rhombohedral TlScS<sub>2</sub>(0001) slab in R-3m by ML-r2SCAN -> E<sub>vac</sub> − E<sub>VBM</sub> 4.3 eV